Estimates, from a fitted model

Columns: ML-estimated Debye temperature θ_D [K]; ML-estimated enthalpy of formation [eV per atom]
SnP₈Se₂₁ 164 -0.12
Zn₂TaAg₃O₆ 285 -1.54
I4/mmm MgCd2As2 228 -0.37
TlGa₂Rh 231 -0.35
Mn2AlV5Bi2P2 321 -0.39
PrBi₂ 156 -0.80
RbN 168 -0.13
CuMg2InS4 309 -1.13
Ce₃Pt₄ 174 -1.13
Pb₀.₄Sn₀.₀₉Se₀.₉₁Te₀.₆ 152 -0.25
NaO6SbTb2 438 -2.92
CsZrAgS3 206 -1.39
GeW 398 -0.01
HoIn₂Ru 233 -0.48
LaCuBi₂ 182 -0.64
Ce₀.₉₈Nd₀.₀₂O₁.₉₇₅ 453 -3.80
Eu₀.₈Nd₁.₂ZnTiO₆ 435 -3.25
Ba₁.₉₅YNi₃Sn₀.₀₅O₆.₈₅ 370 -2.31
Al₂Ni₂Ge 422 -0.50
NaFeP 377 -0.54
DyPt₂Al₂C 296 -0.92
Tb₂Ag₃Ga₉ 292 -0.39
Al₀.₀₃Ga₁.₉₇O₃ 562 -2.28
Na₃.₆Se₀.₄CdBi₂ 161 -0.45